Surrogate-model predictions

| formula | system | functional | migration barrier [eV] |
|---|---|---|---|
| SiC | In_Si-V_Si pair carrying total charge +3, 3C | ML-r2SCAN | 6.08 |